Machine-learning estimates, not calculations

formula & space group & system & theory & remark & result \\
\hline
hafnium zirconium oxide HfZrO4 & Pc & La_Zr–W_Zr pair, compositionally ordered alloy & surrogate HSE06 & shallow levels aren't counted & (0/-) thermodynamic transition level above the valence band edge 3.75 eV \\
zinc-blende AlAs & F-43m & interstitial C next to interstitial Cl & surrogate HSE06 & shallow levels aren't counted & (0/-) thermodynamic transition level above the valence band edge 1.11 eV \\
tetragonal SrTiO3 & I4/mcm & Lu_Ti–v_Sr pair & ML-estimated HSE06 & shallow levels aren't counted & (-/3-) thermodynamic transition level above the valence band edge 0.76 eV \\
zinc blende SiGe & - & Bi_Ge–Se_Ge pair, compositionally ordered alloy & ML-HSE06 & shallow levels aren't counted & (3+/+) thermodynamic transition level above the valence band edge 0.33 eV \\
monoclinic HfO2 & P21/c & Be on Hf's site next to C on O's site & estimated HSE06 & shallow levels aren't counted & (4+/2+) thermodynamic transition level above the valence band edge 2.25 eV \\
bixbyite In2O3 & - & F_O–Sr_In pair & surrogate HSE06 & shallow levels aren't counted & (+/0) thermodynamic transition level above the valence band edge 0.33 eV \\
indium gallium zinc oxide InGaZnO4 & P2/m & tungsten atom occupying a gallium lattice site paired with an interstitial vanadium atom, compositionally ordered alloy & surrogate HSE06 & shallow levels aren't counted & (4+/3+) thermodynamic transition level above the valence band edge 1.76 eV \\
α-quartz SiO2 & P3221 & Re on Si's site next to interstitial Cu & surrogate HSE06 & shallow levels aren't counted & (3+/2+) thermodynamic transition level above the valence band edge 1.12 eV \\